Estimates, from a fitted model

For each compound: ML-estimated compression modulus [GPa]; ML-estimated enthalpy of formation ΔH_f [eV atom⁻¹]; ML-estimated Debye θ [K]
orthorhombic AlSiMo (Cmcm, no. 63) 175 -0.44 589
K0.46Na1.54MgC2O6 63 -2.1 504
cubic Ca(MoSb3)4 (Im-3, no. 204) 90 -0.18 272
TbPRh2C 174 -0.8 328
Lu2Ir2S7 105 -1.3 265
CoS2Se 87 -0.42 390
rhombohedral Co0.976Fe0.011La0.003Mg0.001CO3 (R-3c, no. 167) 125 -1.5 545
CaMnTi2O6 176 -3.1 600